Estimated by a model fitted to DFT

compound, method, remark, result
Pnnm CuSe2(010) on R3m KBrO3(11-20), ML-r2SCAN+rVV10, this method failed a lab check: work of separation, work per unit area to separate the interface into two free surfaces 0.26 J m-2
YPd₃(111)/tantalum nitride (10-10) (P-62m) interface, ML-r2SCAN+rVV10, -, work per unit area to separate the interface into two free surfaces 4.16 J m-2
nickel arsenide (10-11)/copper(110) interface, ML-r2SCAN+rVV10, -, work per unit area to separate the interface into two free surfaces 2.74 J m-2
praseodymium(0001)/niobium(110) interface, ML-r2SCAN+rVV10, -, work per unit area to separate the interface into two free surfaces 2.77 J m-2
iridium(100)/ditungsten carbide (010) interface, ML-r2SCAN+rVV10, -, work per unit area to separate the interface into two free surfaces 5.98 J m-2
Pd(111) on B-ended ScB2(11−21) (aluminium diboride structure), ML-r2SCAN+rVV10, "this method has passed no lab check, and failed one on pairs that react", reversible work per unit area to separate the interface into two free surfaces 4.6 J m-2
scandium monosilicide (010)/thallium bromide (110) interface, ML-r2SCAN+rVV10, this method failed a lab check: work of separation, work per unit area to separate the interface into two free surfaces 1.03 J m-2
R-3m NaTmS2(0001) on F-43m GaAs(110), ML-r2SCAN+rVV10, -, work per unit area to separate the interface into two free surfaces 0.27 J m-2
Ba₅Nb₄O₁₅(0001)/ilmenite-type calcium stannate (0001) interface, ML-r2SCAN+rVV10, -, work per unit area to separate the interface into two free surfaces 1.9 J m-2
WC-terminated ditungsten carbide (110) (ζ-Fe2N type)–cobalt(0001) interface, ML-r2SCAN+rVV10, "this method has passed no lab check, and failed one on pairs that react", reversible work per unit area to separate the interface into two free surfaces 4.29 J m-2
polar orthorhombic zirconia(100)/NiSi₃P₄(102) interface, ML-r2SCAN+rVV10, -, work per unit area to separate the interface into two free surfaces 0.94 J m-2
Pm-3m LaAlO3(100) on Cmcm La3TaO7(100), ML-r2SCAN+rVV10, -, work per unit area to separate the interface into two free surfaces 2.47 J m-2
Im-3m Na(110) on P6/mmm VB2(10-12), ML-r2SCAN+rVV10, -, work per unit area to separate the interface into two free surfaces 1.63 J m-2
titanium(10-10)/iron(110) interface, ML-r2SCAN+rVV10, -, work per unit area to separate the interface into two free surfaces 5.35 J m-2
titanium trialuminide (101)/rhombohedral alumina(01-12) interface, ML-r2SCAN+rVV10, this method failed a lab check: work of separation, work per unit area to separate the interface into two free surfaces 1.63 J m-2
dinickel germanide (001)/hafnium(10-10) interface, ML-r2SCAN+rVV10, -, work per unit area to separate the interface into two free surfaces 4.64 J m-2
zirconium silicon sulfide (001)/terbium(10-10) interface, ML-r2SCAN+rVV10, -, work per unit area to separate the interface into two free surfaces 2.13 J m-2
indium(101)/LiPd(10-10) interface, ML-r2SCAN+rVV10, -, work per unit area to separate the interface into two free surfaces 2.63 J m-2
Ta₄N₅(001)/zirconium silicon sulfide (001) interface, ML-r2SCAN+rVV10, -, work per unit area to separate the interface into two free surfaces 1.44 J m-2
titanium monoxide (20-1)/zirconium trialuminide (001) interface, ML-r2SCAN+rVV10, -, work per unit area to separate the interface into two free surfaces 2.19 J m-2
Ti-terminated Ti₂SC(0001) (211 MAX type)–nickel(001) interface, ML-r2SCAN+rVV10, "this method has passed no lab check, and failed one on pairs that react", reversible work per unit area to separate the interface into two free surfaces 5.14 J m-2
tantalum disilicide (10-10)/antimony selenide (100) interface, ML-r2SCAN+rVV10, this method failed a lab check: work of separation, work per unit area to separate the interface into two free surfaces 1.62 J m-2
cesium dichloroiodide (12-32)/lead iodide (0001) interface, ML-r2SCAN+rVV10, -, work per unit area to separate the interface into two free surfaces 0.15 J m-2
indium(101)/barium tungstate (001) interface, ML-r2SCAN+rVV10, this method failed a lab check: work of separation, work per unit area to separate the interface into two free surfaces 0.39 J m-2
tantalum monoboride (101) (CrB type)–nickel(001) interface, ML-r2SCAN+rVV10, "this method has passed no lab check, and failed one on pairs that react", reversible work per unit area to separate the interface into two free surfaces 4.69 J m-2
chromium(100)/barium selenide (100) interface, ML-r2SCAN+rVV10, this method failed a lab check: work of separation, work per unit area to separate the interface into two free surfaces 0.76 J m-2
Na₂PtO₂(011)/AlGaN₂(100) [wurtzite (11-20)] interface, ML-r2SCAN+rVV10, -, work per unit area to separate the interface into two free surfaces 0.74 J m-2
lithium orthoniobate (110)/zinc tin phosphide (110) interface, ML-r2SCAN+rVV10, -, work per unit area to separate the interface into two free surfaces 0.66 J m-2
R-3m Bi4Se3(0001) on P63/mcm Y5Si3(0001), ML-r2SCAN+rVV10, -, work per unit area to separate the interface into two free surfaces 2.63 J m-2
R-3 Ba2BiSbO6(11-20) on R-3c GaF3(10-14), ML-r2SCAN+rVV10, -, work per unit area to separate the interface into two free surfaces 1.73 J m-2
KErS₂(0001)/Al₅C₃N(0001) interface, ML-r2SCAN+rVV10, -, work per unit area to separate the interface into two free surfaces 0.28 J m-2
cobalt disilicide (111) (fluorite type)–rhenium(0001) interface, ML-r2SCAN+rVV10, "this method has passed no lab check, and failed one on pairs that react", reversible work per unit area to separate the interface into two free surfaces 4.42 J m-2